| compound | symmetry | theory | remark | highest phonon wavenumber at q = 0 (without LO–TO splitting) [cm-1] |
|---|---|---|---|---|
| 8H perovskite NaBa4Ru3O12 | - | ML-r²SCAN | without LO-TO splitting | 767 |
| TlMoO4F | C2/m, #12 | ML-r²SCAN | without LO-TO splitting | 977 |
| SrAl2GeO3N2 | P212121, #19 | ML-r²SCAN | without LO-TO splitting | 939 |
| Fr6CsKF8 | Aea2 | ML-r²SCAN | without LO-TO splitting | 271 |
| AgInSe2 (silver indium selenide) | I-42d, #122 | ML-r²SCAN | without LO-TO splitting | 208 |
| GaMoO4 | C2/c | ML-r2SCAN+U | without LO-TO splitting | 848 |
| Sr6ZrMoW3Se16 | R3m, #160 | ML-r²SCAN | without LO-TO splitting | 290 |
| serrabrancaite (MnPO4·H2O) | - | ML-r2SCAN+U | without LO-TO splitting | 3250 |
| SrCaMnSe3 | Cmcm, #63 | ML-r2SCAN+rVV10 | without LO-TO splitting | 257 |
| Ba2BiVO6 | P-1, #2 | ML-r²SCAN | without LO-TO splitting | 863 |
| KTa3Tl2O9 | P41212, #92 | ML-r²SCAN | without LO-TO splitting | 911 |
| CuMnSiS4 | I4/mmm, #139 | ML-r²SCAN | without LO-TO splitting | 503 |
| FeRh4AgGa2 | P4/mmm, #123 | ML-r²SCAN | without LO-TO splitting | 250 |
| MgFeF6 | Fm-3m, #225 | ML-r²SCAN | without LO-TO splitting | 645 |
| Cs2CaHgBr6 | Ccc2, #37 | ML-r2SCAN+rVV10 | without LO-TO splitting | 232 |
| Zn3(BO3)2 (zinc orthoborate) | R3c, #161 | ML-r2SCAN+U | without LO-TO splitting | 1316 |
| In3Bi2Ir2Au3 | Immm | ML-r²SCAN | without LO-TO splitting | 181 |
| AlIrSb | F-43m | ML-r²SCAN | without LO-TO splitting | 254 |
| La3CrTi3O12 | P1, #1 | ML-r2SCAN+U | without LO-TO splitting | 792 |
| BeInPSe | P-1, #2 | ML-r2SCAN+rVV10 | without LO-TO splitting | 583 |
| Y4Mo2O9 | C2/c, #15 | ML-HSE | without LO-TO splitting | 691 |
| Ca2GeO4 (calcium orthogermanate) | Pnma, #62 | ML-r2SCAN0 | without LO-TO splitting | 804 |
| La3Ti3Zn4O12 | P3m1, #156 | ML-r2SCAN+U | without LO-TO splitting | 684 |
| CaGa4O7 | C2/c, #15 | ML-r²SCAN | without LO-TO splitting | 818 |
| Na2GeO3 | Cc | ML-r²SCAN | without LO-TO splitting | 816 |
| brenkite (Ca2(CO3)F2) | - | ML-r²SCAN | without LO-TO splitting | 1568 |
| Ba3Zr2In2SiS12 | Pm | ML-r2SCAN+rVV10 | without LO-TO splitting | 542 |
| Cs2Be2BiSb | P4mm, #99 | ML-r2SCAN+rVV10 | without LO-TO splitting | 494 |
| ScIrIn | P-62m, #189 | ML-r²SCAN | without LO-TO splitting | 238 |
| Li2SnTe2S | Cmc21, #36 | ML-r2SCAN+rVV10 | without LO-TO splitting | 379 |
| PtAu2MoO6 | P21/m | ML-r²SCAN | without LO-TO splitting | 847 |
| HgMoF6 | P-1 | ML-r2SCAN+U | without LO-TO splitting | 642 |